A fitted model's guesses for possibly hypothetical materials (not calculations)

Task: estimate the ML-r²SCAN result for Dy3ScS6 (Ia-3) (remark: without LO-TO splitting).
Answer: highest-frequency Γ mode without LO–TO splitting 339 cm⁻¹

Q: What does ML-GGA-PBEsol give for SrGa4CeN6 (Cm) (remark: without LO-TO splitting)?
A: The highest-frequency Γ mode without LO–TO splitting is 721 cm⁻¹.

Task: estimate the ML-r²SCAN+rVV10 result for K2YbMgBi2 (P-4m2) (remark: without LO-TO splitting).
Answer: highest-frequency Γ mode without LO–TO splitting 194 cm⁻¹

Task: estimate the ML-r²SCAN result for ZrTi2C (Cmmm) (remark: without LO-TO splitting).
Answer: highest-frequency Γ mode without LO–TO splitting 661 cm⁻¹

Q: What does ML-r²SCAN give for BeB2O4 (P1) (remark: without LO-TO splitting)?
A: The highest-frequency Γ mode without LO–TO splitting is 1147 cm⁻¹.

Q: What does ML-r²SCAN give for InBi2O4Cl (P4/mmm) (remark: without LO-TO splitting)?
A: The highest-frequency Γ mode without LO–TO splitting is 565 cm⁻¹.

Q: What does ML-r²SCAN give for RbScS2 (R-3m) (remark: without LO-TO splitting)?
A: The highest-frequency Γ mode without LO–TO splitting is 329 cm⁻¹.

Task: estimate the ML-r²SCAN+rVV10 result for W3TeS5 (P-62m) (remark: without LO-TO splitting).
Answer: highest-frequency Γ mode without LO–TO splitting 452 cm⁻¹

Q: What does ML-r²SCAN+U give for Rb2NaSrF6 (I4/mmm) (remark: without LO-TO splitting)?
A: The highest-frequency Γ mode without LO–TO splitting is 423 cm⁻¹.

Task: estimate the ML-r²SCAN result for Fe2PtSb (Fm-3m) (remark: without LO-TO splitting).
Answer: highest-frequency Γ mode without LO–TO splitting 201 cm⁻¹

Q: What does ML-r²SCAN give for Mg4In3GaCuAg3Te12 (I-4) (remark: without LO-TO splitting)?
A: The highest-frequency Γ mode without LO–TO splitting is 258 cm⁻¹.

Q: What does ML-r²SCAN give for MnCr2VTe6 (I4_1/amd) (remark: without LO-TO splitting)?
A: The highest-frequency Γ mode without LO–TO splitting is 231 cm⁻¹.